- Na<sub>2</sub>Zn<sub>5</sub>S<sub>6</sub> (C2/m, monoclinic): ML-r2SCAN+rVV10 largest gap in the phonon spectrum 10 1/cm
- LuCr2P2 (I4/mmm): ML-r2SCAN K 108 GPa
- AgZnPdF<sub>5</sub> (Imma, orthorhombic): ML-r2SCAN with spin–orbit coupling linear spin-splitting coefficient for holes 0.0000 eV Å
- ScAgAl (P-6m2, hexagonal): ML-r2SCAN lightness in the CIE L*a*b* color space 76.0
- Mg<sub>5</sub>Tc<sub>2</sub> (I4/mmm, tetragonal): ML-r2SCAN rms Fermi velocity ⟨v_F²⟩^(1/2) 5.21 ×10⁵ m/s
- Ag<sub>2</sub>ScZr<sub>2</sub>S<sub>6</sub> (P-31m, trigonal): ML-r2SCAN T<sub>lum</sub> (film thickness 10 nm) 51.4 %
- Pd<sub>3</sub>Cu<sub>3</sub>In<sub>2</sub> (Pmmm, orthorhombic): ML-r2SCAN Young modulus 136 GPa
- Sr<sub>4</sub>Ca<sub>6</sub>Sn<sub>5</sub>O<sub>20</sub> (Amm2, orthorhombic): ML-HSE06 Δn 0.014
- ZrMoIr6 (P-6m2): ML-r2SCAN ε<sub>2</sub>^inter(2 eV) 35.9
- Y<sub>2</sub>Ni<sub>4</sub>AlGa<sub>3</sub> (P-4m2, tetragonal): ML-r2SCAN ε<sub>2</sub>^inter(2 eV) 12.8
- BaTiSiO5 (P21/c): ML-r2SCAN shifted to the HSE06 gap real part of the refractive index for E ∥ c at 589 nm 2.03
- Ac<sub>4</sub>SiAs<sub>2</sub> (I-42d, tetragonal): ML-r2SCAN+rVV10 formation enthalpy with spin-orbit coupling -1.20 eV per atom